Learned estimates of DFT results:

Compound & Space group & Case & Method & Remark & Ionization potential [eV] \\
\hline
Cd2Si2NP3 (221) & C2 & - & ML-r2SCAN meta-GGA & - & 5.46 \\
LuSiTaN4 & P21/c & (102) surface & ML-r2SCAN meta-GGA & - & 4.70 \\
KTbZnS3 (010) & Cmcm & - & ML-r2SCAN+rVV10 & 4f levels left out & 3.89 \\
TlPb2Br5 & I4/mcm & (102) surface & ML-r2SCAN meta-GGA & - & 6.60 \\
Gd5Sr3O12N (10-10) & P63/m & - & ML-r2SCAN meta-GGA & - & 4.17 \\
LaAcBe2O5 (101) & Cc & - & ML-r2SCAN meta-GGA & - & 5.11 \\
LaYTiO5 & P21/c & (11-1) surface & ML-r2SCAN+rVV10 & - & 6.07 \\
K2BeS2 (130) & Ibam & - & ML-r2SCAN meta-GGA & - & 3.37 \\
C28H26Si2 & P-1 & (122) surface & ML-r2SCAN+rVV10 & - & 4.94 \\
inverse spinel cobalt orthotitanate (211) & Imma & - & ML-r2SCAN+U & - & 5.35 \\
Lu2Si7GeC8N2 & P3m1 & (11-20) surface & ML-r2SCAN meta-GGA & - & 4.67 \\
Ca3CdS4 (102) & Pmn21 & - & ML-r2SCAN meta-GGA & - & 5.34 \\
Ba3Sc3AlIn2O12 (012) & P21/m & - & ML-r2SCAN meta-GGA & - & 4.88 \\
CoSnCrO4 & Imma & (110) surface & ML-r2SCAN meta-GGA & - & 4.61 \\
Cd2(SO4)(OH)2 (021) & P21/c & - & ML-r2SCAN meta-GGA & - & 7.18 \\
CoVO4 & I41md & (110) surface & ML-r2SCAN meta-GGA & - & 7.25 \\